ML estimates for real and hypothetical materials:

With ML-r²SCAN+rVV10, we obtain for Al7 Nb1 (space group P4/mmm) a shear elastic modulus of 52 GPa. Calculations on Mg2Mn3NiO6 (space group I-42d) with ML-r²SCAN+U yield a shear elastic modulus of 78 GPa. With ML-r²SCAN, we obtain for F4 Ge7 Sc4 (space group I4/mmm) a shear elastic modulus of 47.2 GPa. Calculations on Al2 Ga9 Mg1 (space group Pnnm) with ML-r²SCAN yield a shear elastic modulus of 12.8 GPa. With ML-r²SCAN, we obtain for Ca7AlGa14HO30 (space group P21) a shear elastic modulus of 44.4 GPa. Calculations on Cu1 In1 Mg1 Rh1 (space group P3m1) with ML-r²SCAN yield a shear elastic modulus of 33.7 GPa. With ML-r²SCAN, we obtain for Ti12AlCuNi3Pd11 (space group R3m) a shear elastic modulus of 42.5 GPa. Calculations on Co1 Pt3 Sc4 (space group Pmmm) with ML-r²SCAN yield a shear elastic modulus of 55 GPa. Calculations on Tc3B4Au (space group R-3m) with ML-r²SCAN yield a shear elastic modulus of 115 GPa. With ML-r²SCAN+rVV10, we obtain for Na1 Pu1 Rb1 S3 (space group P1) a shear elastic modulus of 16.7 GPa. Calculations on In1 Mn2 N1 (space group P6_3/mmc) with ML-r²SCAN yield a shear elastic modulus of 62 GPa. Calculations on In1 O8 P2 Sr1 (space group C2/m) with ML-r²SCAN yield a shear elastic modulus of 32.9 GPa.